Predictions of a model fitted to DFT (not calculations):

Ir/AlGaAs₂(001) stack by ML-r²SCAN -> interface energy per unit area 0.85 J/m^2
TiSb/GaAs(100) stack by ML-r²SCAN -> interface energy per unit area 0.54 J/m^2
PdBi₂/GaAs(100) stack by ML-r²SCAN -> interface energy per unit area 0.74 J/m^2
ZrZn/6H-SiC(0001̄) stack by ML-r²SCAN -> interface energy per unit area 1.61 J/m^2
Pt/SiGe(100) stack by ML-r²SCAN -> interface energy per unit area -3.45 J/m^2
CoGe₂/β-Ga₂O₃(001) stack by ML-r²SCAN -> interface energy per unit area 1.45 J/m^2
Pd3B on ZnTe(001) by ML-r²SCAN -> interface energy per unit area 0.63 J/m^2
Ti₂AlN/ZnO(0001) stack by ML-r²SCAN -> interface energy per unit area -4.73 J/m^2
Ti₃Sb/GaN(0001̄) stack by ML-r²SCAN -> interface energy per unit area -1.22 J/m^2
Zr2Ni on AlAs(001) by ML-r²SCAN -> interface energy per unit area -0.07 J/m^2
Pd2Ga on Si(110) by ML-r²SCAN -> interface energy per unit area 0.34 J/m^2
Ti/3C-SiC(110) stack by ML-r²SCAN -> interface energy per unit area 0.04 J/m^2
WNi₄/4H-SiC(0001) stack by ML-r²SCAN -> interface energy per unit area 1.29 J/m^2
HfCo/InAs(100) stack by ML-r²SCAN -> interface energy per unit area 0.49 J/m^2
Pd₂B/CdS(0001̄) stack by ML-r²SCAN -> interface energy per unit area 0.77 J/m^2
HfNi₂Si₂/GaN(0001̄) stack by ML-r²SCAN -> interface energy per unit area 0.40 J/m^2
La/AlN(0001̄) stack by ML-r²SCAN -> interface energy per unit area 0.90 J/m^2
TaIr3 on 4H-SiC(000-1) by ML-r²SCAN -> interface energy per unit area 1.47 J/m^2
Y₂C/GaP(110) stack by ML-r²SCAN -> interface energy per unit area -1.37 J/m^2
Be₄B/Ga₂AsSb(001) stack by ML-r²SCAN -> interface energy per unit area 1.27 J/m^2
VRh/Si(111) stack, with N segregated at the interface by ML-r²SCAN -> interface energy per unit area -1.07 J/m^2
OsO2 on c-BN(110) by ML-r²SCAN -> interface energy per unit area -0.37 J/m^2
MoNi₄/diamond(111) stack by ML-r²SCAN -> interface energy per unit area 3.25 J/m^2
ScPd₂Ga/3C-SiC(110) stack by ML-r²SCAN -> interface energy per unit area 1.80 J/m^2